formula; symmetry; case; functional; remark; result
elpasolite Rb2KFeF6; -; -; ML-HSE06, on the structure from r²SCAN+U; -; high-frequency dielectric constant 2.08
trigonal KSr3Gd(PO4)3F; #147; -; ML-r²SCAN and HSE06; -; high-frequency dielectric constant 2.66
rhombohedral Sr4AlY3Te8; #166; -; ML-r²SCAN+rVV10; -; formation energy -1.65 eV atom⁻¹
tetragonal Ga8PdPtRh; #129; -; ML-DFT-r2SCAN; -; G-modulus 24.8 GPa
Y3Lu4Ti3Ge10; R-3; -; ML-DFT-r2SCAN; -; formation energy -0.81 eV atom⁻¹
RaSn3O4; P-62c; -; ML-DFT-r2SCAN; -; high-frequency dielectric constant 5.38
amorphous Cu76Ti19Sr5 oxide; -; -; ML-r²SCAN+rVV10; a learned potential made the glass; per-atom formation energy -1.78 eV atom⁻¹
CeZr2Ti3O12; P-43m; -; ML-DFT-r2SCAN; -; r2SCAN high-frequency relative permittivity 6.21
orthorhombic ZnPdPt2O6; #65; -; ML-DFT-r2SCAN; -; average electron effective mass 2.35 m0
Ga0.25In0.75As/Al0.125Ga0.875As0.9375P0.0625 heterojunction on GaSb(001); -; -; ML-HSE06 + SOC; this method failed a lab check; valence band step from the second layer to the first layer -0.18 eV
hexagonal Gd3CdInS7; #173; at 300 K; ML-DFT-r2SCAN; -; monoisotopic lattice thermal conductivity 1.15 W/mK
trigonal BaMg2As2; #164; point defect Mg_i; ML-r²SCAN+rVV10 with HSE06 band edges; further charges may be stable; (+/0) CTL above the VBM 1.66 eV